# Estimates from a network trained on simulations for possibly hypothetical materials (not simulated directly)

crystal & space group & theory & remark & predicted electronic band gap [eV] \\
\hline
Zn$_3$In$_7$SiAgSe$_4$S$_{12}$ & P4bm & an ML model of an optimally tuned hybrid with spin-orbit coupling & - & 2.58 \\
MnSb4S7 & C2/m & ML-HSE06 & - & 1.16 \\
Sr$_2$Sc$_2$Se$_5$ & P$\bar{1}$ & ML-GW (G0W0 from r2SCAN) & - & 2.83 \\
CdAlSiAs$_3$ & Cc & ML-HSE06 & - & 1.83 \\
Li$_2$TbYTe$_4$ & Cm & ML-HSE06 & 4f levels left out & 1.43 \\
Ni6Co2Se9 & R-3 & ML-HSE06 & - & 0.00 \\
TiH$_3$CPO$_3$ & P2$_1$/c & ML-HSE06 & - & 3.59 \\
CaLaCrTiO6 & Pmma & ML-HSE06 & - & 3.31 \\